A fitted model's guesses for real and hypothetical materials

With ML-HSE06 + SOC, we obtain for In0.625Al0.3125Ga0.0625Sb/AlAsSb (Sb fraction 0.8125) grown on InAs0.1875Sb0.8125(001) (remark: this method failed a lab check) a conduction band offset (AlAs0.1875Sb0.8125 relative to In0.625Al0.3125Ga0.0625Sb) of 0.18 eV.
Calculations on Te25.1Ta7.1O67.8 glass with ML-r2SCAN+rVV10 (remark: a learned potential made the glass) yield a volumetric mass density of 6.02 g/cm3.